# Estimates from a network trained on simulations (not first-principles results)

formula; symmetry; functional; reflectance at a wavelength of 633 nm [%]
CaLa11Cu6Ni2Ag6; C2/m; ML-r2SCAN; 61.5
Ni₂Ge (dinickel germanide); Cmcm; ML-r2SCAN; 57.3
AgGa3; Pm-3m; ML-r2SCAN; 85.5
N₅ScTi₄; Immm; ML-r2SCAN; 77.7
Fe2Rh9Ga; P4/mmm; ML-r2SCAN; 74.3
CoPt₂Sn; Pmmn; ML-r2SCAN; 59.7
Al₆ZnZr; P4/mmm; ML-r2SCAN; 69.1
Ag₁₁Ga₅MgPt₇; Pmm2; ML-r2SCAN; 66.9
MoPt7; Fm-3m; ML-r2SCAN; 75.1
Co₅Ta; Cmmm; ML-r2SCAN; 59.0
Ba₃Ga₃Zn; C2/m; ML-r2SCAN; 48.4
Na₂PdSn; F4̄3m; ML-r2SCAN; 80.2
Al₄Ca₂Ge₂Sm₃; Cmmm; ML-r2SCAN; 48.3
IrPd₄Ti₁₀Zn₇; Pm; ML-r2SCAN; 56.9
Cu₂IrLa₂; C2/c; ML-r2SCAN; 51.8
HfInNbZn₂; Amm2; ML-r2SCAN; 50.6
NiPt₃Y₄; Pmm2; ML-r2SCAN; 50.0
BaFePt3; Pm-3m; ML-r2SCAN; 54.1
Ti3Cd2B4; P-3m1; ML-r2SCAN; 55.2
TmHf2Si2; P4/mbm; ML-r2SCAN; 48.3
IrNiTa₆; Pm3̄; ML-r2SCAN; 64.4
RhSi₂Sr; P2₁/m; ML-r2SCAN; 45.5
Co₂CuNbNi₉Rh; R3̄m; ML-r2SCAN; 66.5
PdRu₃Zr₂; Cmmm; ML-r2SCAN; 53.9